Estimates, from a fitted model

# ML-estimated incompressibility [gigapascals]; ML-estimated thermal conductivity [W/(m K)]; ML-estimated Debye characteristic temperature [kelvins]; ML-estimated mean atomic volume [Å³]
Ir0.57Re0.43 | 371, 59, 450, 14.23
SrAl3 | 52, 21.1, 360, 22.8
YAlSe3 | 38.0, 1.26, 220, 26.3
Ga2H4Sb2C2O9F2 (P2_1/m, monoclinic) | 37.9, 1.34, 320, 11.92
YGe2N | 107, 17.0, 360, 17.30
TaNbV | 193, 16.4, 270, 16.82
DyPrO3 | 150, 2.04, 400, 14.85
Ca0.93Sr0.07CO3 | 70, 1.80, 480, 11.96